Estimated by a model fitted to DFT

Compound; Functional; Remark; Interfacial work of separation [J m-2]
Cmcm HfSi2(010) on R-3m Bi(01-12); ML-predicted r²SCAN+rVV10; -; 1.81
hexagonal Ti(10-11) on rocksaline MgMoN2(0001); ML-predicted r²SCAN+rVV10; this method failed a lab check: work of separation; 3.63
Pm-3m ScPt(111) on I222 Ag2BaSnS4(010); ML-predicted r²SCAN+rVV10; this method failed a lab check: work of separation; 1.74
TaN(11-20) (P-62m) on orthorhombic GaO2H(100); ML-predicted r²SCAN+rVV10; this method failed a lab check: work of separation; 1.64